Machine-learning estimates, not calculations

The Cr_i–C_Al complex in corundum (Al2O3) was studied in ML-predicted HSE06 hybrid DFT (remark: shallow levels aren't counted), where its (3+/2+) defect level above the top of the valence band equals 3.05 eV.
Diffusion of interstitial vanadium in SiC (P6_3mc, #186) (4H, q = 0) was studied in ML-HSE06 hybrid DFT, where its migration barrier equals 2.72 eV.
Within ML-estimated HSE06 hybrid DFT, the Mn_i–Be_C complex in diamond (C) is found to have an association energy for EF at the CBM (energy released on pairing) of 2.17 eV.
The Zn_Y–K_Y complex in cubic Y2O3 was studied in surrogate HSE06 hybrid DFT, where its association energy for K_Y^{2-} + Zn_Y^{-} ⇌ (K_Y–Zn_Y)^{3-} (energy released on pairing) equals -0.04 eV.
Within estimated HSE06 hybrid DFT, the K_B–B_N complex in h-BN (P6_3/mmc, #194) (remark: shallow levels aren't counted) is found to have a (2+/+) defect level below the bottom of the conduction band of 4.76 eV.
Within estimated HSE06 hybrid DFT, La on W's site next to Re on W's site in 2H-WSe2 (P63/mmc) (remark: shallow levels aren't counted) is found to have a (0/-) defect level above the top of the valence band of 0.6 eV.
The Ti_Ga–Be_Ga complex in zinc-blende GaAs (F-43m, #216) was studied in surrogate HSE06 hybrid DFT, where its association energy for neutral defects (energy released on pairing) equals 0.96 eV.
Within surrogate HSE06 hybrid DFT, Li on Ga's site next to Se on O's site in β-Ga2O3 (C2/m) is found to have an association energy for neutral defects (energy released on pairing) of 2.68 eV.
The Ge_Zr–Ga_Hf complex in ordered Hf0.5Zr0.5O2 (Pc, #7) (long-range-ordered alloy) was studied in ML-HSE06 hybrid DFT, where its association energy for Ga_Hf^{0} + Ge_Zr^{0} ⇌ (Ga_Hf–Ge_Zr)^{0} (energy released on pairing) equals 0.39 eV.
Within estimated HSE06 hybrid DFT, diffusion of interstitial Au in ZnO (P6_3mc, #186) (wurtzite, q = -1) is found to have a migration barrier of 0.79 eV.
A complex of interstitial vanadium and interstitial H in diamond cubic Si (Fd-3m, #227) was studied in estimated HSE06 hybrid DFT, where its association energy for H_i^{-} + vanadium_i^{+} ⇌ (H_i–vanadium_i)^{0} (energy released on pairing) equals 1.86 eV.
Within surrogate HSE06 hybrid DFT, the Ni_i–Al_In complex in bixbyite In2O3 is found to have an association energy for Al_In^{0} + Ni_i^{0} ⇌ (Al_In–Ni_i)^{0} (energy released on pairing) of 0.35 eV.